# Surrogate-model predictions for known or invented materials

ML-r²SCAN predicts that In2FeCo3 (space group R-3m) has a log moment slope with log volume of 0.67.

ML-r²SCAN predicts that Cr2Pt8Sb (space group P4/mmm) has a log moment slope with log volume of 0.65.

ML-r²SCAN predicts that Y4Hf8In4Co4Sn (space group P2/m) has a log moment slope with log volume of 3.08.

ML-r²SCAN predicts that MnVPt4Rh3 (space group P4/mmm) has a log moment slope with log volume of 0.77.

ML-r²SCAN predicts that LaY2Mg5Ni17Pt4 (space group P-3m1) has a log moment slope with log volume of 1.53.

ML-r²SCAN gives AlSi4Cu2 (space group C2/m) a log moment slope with log volume of 1.47.

ML-r²SCAN gives Y5Co3 (space group C2/m) a log moment slope with log volume of 1.69.

ML-r²SCAN predicts that LuCrAl4 (space group P21/m) has a log moment slope with log volume of 1.03.

ML-r²SCAN gives O4NiIr (space group C2/m) a log moment slope with log volume of 1.04.

ML-r²SCAN predicts that Ba2CuAuF6 (space group P-1) has a log moment slope with log volume of 0.08.

ML-r²SCAN predicts that TlCo2Ti2 (space group I4/mmm) has a log moment slope with log volume of 2.64.

ML-r²SCAN predicts that Ca4Ga4Ni3Pd (space group Pnma) has a log moment slope with log volume of 2.88.

ML-r²SCAN+U gives ZnNiSb2O5 (space group P-1) a log moment slope with log volume of 0.00.

ML-r²SCAN predicts that ordered MnSb1.5As0.5 (space group Pm) has a log moment slope with log volume of 1.02.

ML-r²SCAN predicts that La2Hf2Ni (space group C2/m) has a log moment slope with log volume of 4.67.

ML-r²SCAN gives ZrIrGe (space group I4/mmm) a log moment slope with log volume of 2.00.

ML-r²SCAN+rVV10 gives VSiPt2Se8 (space group P-1) a log moment slope with log volume of 0.32.

ML-r²SCAN predicts that Zn3Fe7Ga2 (space group R-3m) has a log moment slope with log volume of 0.72.

ML-r²SCAN+U gives MnSr2F8 (space group C2/c) a log moment slope with log volume of 0.07.

ML-r²SCAN gives CaAuIrSi2 (space group I-4m2) a log moment slope with log volume of 3.59.

ML-r²SCAN+U predicts that RaNi2O4 (space group P2/c) has a log moment slope with log volume of 0.76.

ML-r²SCAN predicts that CrGe (space group P213) has a log moment slope with log volume of 1.63.

ML-r²SCAN+U predicts that LaMg2ScNi2O8 (space group Fd-3m) has a log moment slope with log volume of 0.94.

ML-r²SCAN predicts that W3Ni3As2P (space group P-62m) has a log moment slope with log volume of 5.71.

ML-r²SCAN predicts that Ta2Zn2In2GaCo (space group Pmm2) has a log moment slope with log volume of 2.85.

ML-r²SCAN gives CuFeCo4S8 (space group F-43m) a log moment slope with log volume of 0.59.

ML-r²SCAN gives Zr4Mn3Al10Fe (space group P4/mmm) a log moment slope with log volume of 1.45.

ML-r²SCAN predicts that FeCuPt6 (space group I4/mmm) has a log moment slope with log volume of 0.41.

ML-r²SCAN predicts that YOs2Ga2 (space group I4/mmm) has a log moment slope with log volume of 2.47.

ML-r²SCAN predicts that Co2AlC (space group R-3m) has a log moment slope with log volume of 1.87.

ML-r²SCAN+U predicts that MnFe2SbO8 (space group Cmmm) has a log moment slope with log volume of 0.32.

ML-r²SCAN+U+rVV10 gives CrFePdO2F4 (space group P-1) a log moment slope with log volume of 0.14.